Surrogate-model predictions

* Im-3m Fe(110) on P-62m CaAgP(10-10): estimated r2SCAN+rVV10 (remark: this method failed a lab check: work of separation) work of separation 2.83 J/m²
* Fd-3m LaRu2(100) on R-3 BaSnF6(10-10): estimated r2SCAN+rVV10 (remark: this method failed a lab check: work of separation) work of separation 0.9 J/m²
* Sb(0001)/YAlO3(010) (orthorhombic perovskite structure) stack: estimated r2SCAN+rVV10 (remark: this method failed a lab check: a work of adhesion's change between two substrates) work of separation 0.89 J/m²
* film of Mo(110) (Im-3m) on Pd4Se(100) (P-421c): estimated r2SCAN+rVV10 work of separation 4.56 J/m²
* film of Cu(100) (Fm-3m) on ZrW2(111) (Fd-3m): estimated r2SCAN+rVV10 work of separation 4.14 J/m²
* film of Os(0001) (P63/mmc) on Y6WO12(10-11) (R-3): estimated r2SCAN+rVV10 (remark: this method failed a lab check: work of separation) work of separation 1.73 J/m²
* film of Au(111) (Fm-3m) on NbFeSb(100) (F-43m): estimated r2SCAN+rVV10 (remark: this method failed a lab check: work of separation) work of separation 2.36 J/m²
* Zr(0001)/NbSi2(0001) (C40 structure) stack: estimated r2SCAN+rVV10 (remark: this method has passed no lab check, and failed one on pairs that react) work of separation 4.2 J/m²
* film of Fe4N(100) (Pm-3m) on MgO2H2(0001) (P-3m1): estimated r2SCAN+rVV10 (remark: this method failed a lab check: work of separation) work of separation 0.34 J/m²
* film of Ac(111) (Fm-3m) on NdCd(100) (Pm-3m): estimated r2SCAN+rVV10 work of separation 1.74 J/m²
* Ca(111)/K-terminated KMgF3(001) (cubic perovskite structure) stack: estimated r2SCAN+rVV10 (remark: this method failed a lab check: a work of adhesion's change between two substrates) work of separation 0.25 J/m²
* film of PbTi3O7(001) (P21/m) on AlP(111)A (F-43m): estimated r2SCAN+rVV10 work of separation 1.84 J/m²
* film of Bi2Ir2O7(100) (Fd-3m) on TeO2(100) (P41212): estimated r2SCAN+rVV10 (remark: this method failed a lab check: work of separation) work of separation 0.78 J/m²
* Cmcm HfTe5(010) on F-43m GaAs(111)B: estimated r2SCAN+rVV10 (remark: this method failed a lab check: work of separation) work of separation 0.38 J/m²
* film of W(100) (Im-3m) on ZnTe(100) (F-43m): estimated r2SCAN+rVV10 (remark: this method failed a lab check: work of separation) work of separation 2.21 J/m²
* film of LiBr(110) (Fm-3m) on Ga2O3(01-12) (R-3c): estimated r2SCAN+rVV10 work of separation 0.58 J/m²